Machine-learning estimates, not calculations

bct In(001) grown on cubic Fe(110) / estimated r2SCAN+rVV10 / work of separation 2.53 J/m^2
I4/mmm In(101) on F-43m AlSb(111)A / estimated r2SCAN+rVV10 (remark: this method failed a lab check: work of separation) / work of separation 0.91 J/m^2
cubic ZnS(111)B grown on trigonal CaCd2As2(0001) / estimated r2SCAN+rVV10 / work of separation 0.74 J/m^2
trigonal HfTe2(0001) grown on hexagonal AlN(10-10) / estimated r2SCAN+rVV10 (remark: this method failed a lab check: work of separation) / work of separation 0.51 J/m^2
orthorhombic Ir2Si(001) grown on MgCu2-type HfMo2(100) / estimated r2SCAN+rVV10 / work of separation 5.51 J/m^2
tetragonal W2B(001) grown on cubic Na2S(111) / estimated r2SCAN+rVV10 (remark: this method failed a lab check: work of separation) / work of separation 0.79 J/m^2
P4/mmm NbRu(110) on P63/m Nb3Se4(10-10) / estimated r2SCAN+rVV10 / work of separation 2.05 J/m^2
Pmmn Ag3Sn(001) on Pm-3m TiRu(100) / estimated r2SCAN+rVV10 / work of separation 3.22 J/m^2
orthorhombic Ag2SeO4(011) grown on cubic BeS(110) / estimated r2SCAN+rVV10 / work of separation 1.1 J/m^2
monoclinic Hf2Te(001) grown on tetragonal Rb2HgO2(001) / estimated r2SCAN+rVV10 (remark: this method failed a lab check: work of separation) / work of separation 0.21 J/m^2
trigonal Nd2O2Se(01-11) grown on orthorhombic MgSiN2(100) / estimated r2SCAN+rVV10 / work of separation 1.5 J/m^2
CsCl-type TbMg(110) grown on half-Heusler DyNiSb(110) / estimated r2SCAN+rVV10 (remark: this method failed a lab check: work of separation) / work of separation 1.94 J/m^2
tetragonal Sn(100) grown on trigonal MgBr2(0001) / estimated r2SCAN+rVV10 (remark: this method failed a lab check: work of separation) / work of separation 0.25 J/m^2
Fd-3m PrPt2(100) on I41/a HfGeO4(001) / estimated r2SCAN+rVV10 (remark: this method failed a lab check: work of separation) / work of separation 1.81 J/m^2
CoAl(110)–Al-ended γ-LiAlO2-type LiAlO2(101) interface / estimated r2SCAN+rVV10 (remark: this method failed a lab check: a work of adhesion's change between two substrates) / work of separation 1.59 J/m^2
face-centered cubic Au(110) grown on tetragonal Ba2CaWO6(110) / estimated r2SCAN+rVV10 (remark: this method failed a lab check: work of separation) / work of separation 1.09 J/m^2
Sr(001)–TiAl-ended antiperovskite-type Ti3AlN(001) interface / estimated r2SCAN+rVV10 (remark: this method has passed no lab check, and failed one on pairs that react) / work of separation 1.2 J/m^2
P-4m2 Si3Ge(112) [diamond structure (110)] on P21/m Bi2In4S9(001) / estimated r2SCAN+rVV10 / work of separation 1.71 J/m^2
P4/mbm YB4(001) on P4/nmm ZrSiS(001) / estimated r2SCAN+rVV10 / work of separation 1.72 J/m^2
cubic ScAl3(100) grown on cubic RuS2(100) / estimated r2SCAN+rVV10 (remark: this method failed a lab check: work of separation) / work of separation 2.28 J/m^2
hexagonal Hf5Al3N(10-10) grown on body-centered cubic Ta(100) / estimated r2SCAN+rVV10 / work of separation 3.89 J/m^2
R-3m Ti8C5(0001) on P63/mmc Ta3AlC2(0001) / estimated r2SCAN+rVV10 / work of separation 6.08 J/m^2
monoclinic HfS3(001) grown on tetragonal InGaSb2(100) [zincblende (110)] / estimated r2SCAN+rVV10 / work of separation 0.25 J/m^2
FeB-type ZrGe(110) grown on orthorhombic ZrSi(010) / estimated r2SCAN+rVV10 / work of separation 2.28 J/m^2